# Neural-network predictions

Ti2CoCu3 (space group Cmmm) / ML-r2SCAN meta-GGA / shear modulus μ: 57 GPa
AgRh₂Ba₆ (space group No. 162) / ML-r2SCAN meta-GGA / shear modulus μ: 6.6 GPa
Ca₅SbAs₂ (space group No. 140) / ML-r2SCAN+rVV10 / shear modulus μ: 33.7 GPa
Hf₂Ti₆C₇ (space group No. 2) / ML-r2SCAN meta-GGA / shear modulus μ: 170 GPa
In10Lu14O35 (space group P1) / ML-r2SCAN meta-GGA / shear modulus μ: 66 GPa
AlZnP₃ (space group No. 34) / ML-r2SCAN+rVV10 / shear modulus μ: 45.0 GPa
MoNbNaSeTe₃ (space group No. 25) / ML-r2SCAN+rVV10 / shear modulus μ: 26.9 GPa
AlZrY₂ (space group No. 44) / ML-r2SCAN meta-GGA / shear modulus μ: 38.9 GPa